Properties predicted by machine learning for possibly hypothetical materials (not simulated directly):

formula	symmetry	case	functional	remark	ionization potential [eV]
BSeCl	P-3m1	(0001) surface	ML-r²SCAN+D4	-	6.31
monoclinic Be₂MgTe₅Zn₂(111̄) surface	C2, No. 5	-	ML-r2SCAN	-	5.65
triclinic CuO₄PPb(011) surface	P1̄, No. 2	-	ML-r2SCAN	-	5.04
cubic KLaO₆Ti₂(110) surface	Pm3̄m, No. 221	-	ML-r²SCAN+rVV10	-	6.42
rhombohedral CdS₄Te₃Zr₃(0001) surface	R3̄, No. 148	-	ML-r²SCAN+rVV10	-	5.76
trigonal Li₄P₂S₆(112̄0) surface	P3̄m1, No. 164	-	ML-r²SCAN+rVV10	-	5.93
tetragonal MgO₄P₂(301) surface	P4₂/mbc, No. 135	-	ML-r2SCAN	-	6.06
orthorhombic GaS₃Sc(001) surface	Cmcm, No. 63	-	ML-r²SCAN+rVV10	-	6.55
YMnAl2In6WO18	P-1	(100) surface	ML-r²SCAN+U	-	5.50
monoclinic ordered SrMg₂.₅Zn₂.₅O₆(100) surface	C2/m, No. 12	-	ML-r2SCAN	-	4.51
monoclinic HfO₇Ta₂(711̄) surface	C2/c, No. 15	-	ML-r2SCAN	-	7.46
triclinic O₂₄Sc₇W₂Y₃(111̄) surface	P1, No. 1	-	ML-r²SCAN+rVV10	-	6.29
cubic BaNdO₆SbSr(100) surface	F4̄3m, No. 216	-	ML-r2SCAN	4f levels left out	4.41
NaGaTe2	Pmc21	(120) surface	ML-r²SCAN+rVV10	-	5.11
CaFe(CO3)2	P-1	(110) surface	ML-r²SCAN+U+rVV10	-	5.03
GeS2	I-42d	(110) surface	ML-r²SCAN+rVV10	-	6.37
monoclinic IMnPbPo₂(011) surface	P2₁/m, No. 11	-	ML-r²SCAN+rVV10	-	5.06
orthorhombic Fe₂GeO₄(111) surface	Fddd, No. 70	-	ML-r2SCAN	-	3.89
triclinic Nb₂O₁₃Sn₃Zn₂(100) surface	P1̄, No. 2	-	ML-r2SCAN	-	7.10
rhombohedral O₇P₂Zr(134̄1) surface	R3̄, No. 148	-	ML-r2SCAN	-	7.95
monoclinic CuLaSeTe(100) surface	P2₁/c, No. 14	-	ML-r²SCAN+rVV10	-	5.07
K3TlPr4Te8	R-3m	(0001) surface	ML-r²SCAN+rVV10	4f levels left out	3.25
orthorhombic AsGaSZn(010) surface	Pmn2₁, No. 31	-	ML-r²SCAN+rVV10	-	5.22
Ba7CdCo8Ag8F48	P1	(101) surface	ML-r²SCAN+U	-	6.53